Estimated by a model fitted to DFT

| formula | functional | remark | W_sep [J/m2] |
|---|---|---|---|
| rhombohedral SrNiF6(11-20)/cubic Mg2Si(111) interface | ML-r2SCAN+rVV10 | - | 4 |
| L12 Ni3Si(110)/rhombohedral CdCl2(0001) interface | ML-r2SCAN+rVV10 | this method failed a lab check: work of separation | 0.78 |
| cubic ZrB12(100)/monoclinic NbSb2(20-1) interface | ML-r2SCAN+rVV10 | - | 1.86 |
| P21/c As2S3(010) on Pbcn AlTaO4(001) | ML-r2SCAN+rVV10 | - | 0.39 |
| hexagonal Hf(0001)/stannite-type Cu2CdGeTe4(103) interface | ML-r2SCAN+rVV10 | this method failed a lab check: work of separation | 2.7 |
| Au(111)/MoC(10−11) | ML-r2SCAN+rVV10 | this method has passed no lab check, and failed one on pairs that react | 2.71 |
| α-Tl(0001)/tetragonal FePt(101) interface | ML-r2SCAN+rVV10 | - | 2.01 |
| Y(0001)/B-terminated Mo2B(001) | ML-r2SCAN+rVV10 | this method has passed no lab check, and failed one on pairs that react | 3.55 |
| C2/m CoGe(100) on Pnma TiSi(110) | ML-r2SCAN+rVV10 | - | 3.35 |
| P42/mnm RuIn3(101) on Pm-3m KMgH3(110) | ML-r2SCAN+rVV10 | - | 1.23 |
| hexagonal Be(10-10)/hexagonal Pt2Si3(10-10) interface | ML-r2SCAN+rVV10 | - | 2.44 |
| hexagonal Sm(0001)/monoclinic ZrS3(001) interface | ML-r2SCAN+rVV10 | this method failed a lab check: work of separation | 2.57 |
| tetragonal LiOH(001)/cubic PbS(110) interface | ML-r2SCAN+rVV10 | - | 0.37 |
| cubic TaC(100)/hexagonal AuSn(0001) interface | ML-r2SCAN+rVV10 | - | 1.64 |
| Fddd TiGe2(001) on Cmcm YGe(010) | ML-r2SCAN+rVV10 | - | 2.33 |
| Cu(001)/Ta-terminated Ta2N(0001) | ML-r2SCAN+rVV10 | this method has passed no lab check, and failed one on pairs that react | 4.45 |
| Fm-3m NbC(100) on P4mm PbTiO3(100) | ML-r2SCAN+rVV10 | this method failed a lab check: work of separation | 1.38 |
| cubic RbCl(100)/cubic RbI(100) interface | ML-r2SCAN+rVV10 | - | 0.17 |
| face-centered cubic Rh(100)/cubic PbSe(100) interface | ML-r2SCAN+rVV10 | this method failed a lab check: work of separation | 2.44 |
| rhombohedral LiTaO3(11-20)/thortveitite-type In2Si2O7(010) interface | ML-r2SCAN+rVV10 | - | 1.42 |
| tetragonal Ni3P(110)/γ-Ni(111) interface | ML-r2SCAN+rVV10 | - | 3.63 |
| rhombohedral SrSn2As2(0001)/cubic ZrO2(111) interface | ML-r2SCAN+rVV10 | this method failed a lab check: work of separation | 0.31 |
| Fm-3m Cu(111) on Fm-3m InTe(100) | ML-r2SCAN+rVV10 | - | 1.49 |
| TiSi2(010) [Cmcm]/trigonal Sc2C(01-11) interface | ML-r2SCAN+rVV10 | - | 2.66 |
| B1 NdSb(100)/trigonal Te(10-10) interface | ML-r2SCAN+rVV10 | this method failed a lab check: work of separation | 0.83 |
| Pnma GdScO3(100) on Fm-3m CaF2(110) | ML-r2SCAN+rVV10 | - | 1.31 |
| orthorhombic CuSe2(010)/SiO2(110) [I-42d] interface | ML-r2SCAN+rVV10 | this method failed a lab check: work of separation | 0.63 |
| hexagonal GaS(0001)/cubic antiperovskite Na3OCl(100) interface | ML-r2SCAN+rVV10 | - | 0.36 |
| hexagonal Co(0001)/cubic InP(111)B interface | ML-r2SCAN+rVV10 | this method failed a lab check: work of separation | 2.7 |
| hexagonal Ti(10-11)/tetragonal Ba2TiSi2O8(100) interface | ML-r2SCAN+rVV10 | this method failed a lab check: work of separation | 1.48 |
| full-Heusler Co2FeSi(110)/cubic GaN(110) interface | ML-r2SCAN+rVV10 | this method failed a lab check: work of separation | 2.44 |
| orthorhombic BaPd(010)/post-perovskite CaPtO3(001) interface | ML-r2SCAN+rVV10 | this method failed a lab check: work of separation | 2.11 |